Source of all values: a machine-learned model estimating the named method's output, not calculations or measurements. Some random noise has been added.

Going by ML-estimated HSE06, the stepwise interstitial binding energy for the defect in Ge (Fd-3m) made by adding a single Mo interstitial to the vacancy-dopant cluster B3V (remark: all defects neutral) should be 4.3 eV.
This section concerns one S atom in an interstitial position added to a monovacancy with four P substituted in its first shell in silicon, whose neutral-interstitial binding energy in ML-estimated HSE06 is 1.3 eV.
Turning to interstitial Mo paired with one Nb atom in an interstitial position at nearest-neighbour distance in Ge (remark: all defects neutral), the ML-estimated HSE06 pairwise binding energy amounts to about 1.8 eV.
Checked the ML-estimated HSE06 binding energy (neutral pair relative to its separate neutral parts, positive if bound) for a complex of Ru at an interstitial site and the La-on-Si substitution at nearest-neighbour separation in Si and got 2.41 eV.
Property: attachment energy (one extra neutral interstitial joining a neutral cluster, positive if bound); system: a vacant site bordered by four Ga in substitutional positions in silicon after capturing an extra Sc atom between lattice sites; ML-estimated HSE06 value: 2.1 eV.
In ML-estimated HSE06, the interstitial trapping energy (energy before capture minus energy after, neutral charge states throughout) associated with the Ti interstitial attached to a single C2V defect in Si is 4.5 eV.
For the F_i defect and Sr at a site normally held by Si side by side in SiGe (F-43m) (remark: all defects neutral), the ML-estimated HSE06 defect-defect binding energy is about 1.87 eV.
What does ML-estimated HSE06 give for the attachment energy (one extra neutral interstitial joining a neutral cluster, positive if bound) of a vacancy decorated with three C on adjacent substitutional sites in germanium after capturing a single B interstitial? about 3.9 eV.
This section concerns Ge with the F interstitial sitting right next to one F atom in an interstitial position (remark: all defects neutral), whose defect-defect binding energy in ML-estimated HSE06 is about 0.8 eV.
Our ML-estimated HSE06 estimate of the defect-pair binding energy (all species neutral, positive for attraction) for the first-neighbour pair formed by substitutional Al on the Si site and the Ru interstitial in SiGe (F-43m) is 1.88 eV.
For one Mn atom in an interstitial position and the Ga_Si substitutional defect side by side in SiGe, ordered as zinc blende (the real alloy is random) (remark: all defects neutral), we find the ML-estimated HSE06 pairwise binding energy to be about 1.3 eV.
Based on ML-estimated HSE06, the neutral-pair binding energy (positive when the pair is more stable than its separate neutral parts) for B at an interstitial site and one Fe atom in an interstitial position side by side in SiGe, ordered as zinc blende (the real alloy is random) is estimated at 2.1 eV.
